Calculated results with some random noise added

approximate DFT-HSE06 run on diamond cubic Si in Fd-3m, In on Si's site next to interstitial Si (remark: at or just beyond a band edge in HSE06) finished: trap level Et − Ev (-/0) = 0.98 eV
approximate DFT-HSE06 run on boron nitride (BN) in F-43m, complex formed by B-site Mg and N-site C (Mg_B–C_N) finished: pair binding energy (neutral defects, positive if bound) = 1.78 eV